Output of a DFT surrogate for materials that may not exist

ScCr (Cmmm, #65), (010)-oriented surface
functional: an ML model of the study of adsorption in HSE06 (starting from r2SCAN's structures)
E_ads of CO (HSE06): -3.01 eV

Ba7Sr5W4N16 (P2_1, #4)
functional: ML-HSE06
predicted E_g: 3.13 eV

ML MoSe2 channel with an amorphous ZrO2 dielectric
functional: ML-r2SCAN with hybrid band edges
remark: a learned potential made the glass; this method failed a lab check
conduction-band offset ΔE_c (ZrO2 relative to MoSe2): 1.42 eV

YGaTe3 (Cmc21), Te vacancy
functional: ML-HSE06
remark: further charges may be stable
transition level ε(0/−) measured from the VBM: 1.00 eV

WRh3/AlAs(001) interface
functional: ML-r2SCAN
interface energy: 0.59 J/m2

CaZr gate electrode on amorphous Al2O3
functional: ML-r2SCAN
remark: a learned potential made the glass
rigid work of separation: 2.82 J/m2

V/GaN(0001) interface
functional: ML-r2SCAN with HSE06 band edges
remark: this method failed a lab check
Schottky barrier height for electrons: 0.45 eV

KNi4(PO4)3 (Pnnm, #58), (011)-oriented surface
functional: an ML model of the study of adsorption in HSE06+D4 (starting from r2SCAN's structures)
hydrogen adsorption energy E_ads at the HSE06-D4 level: 0.08 eV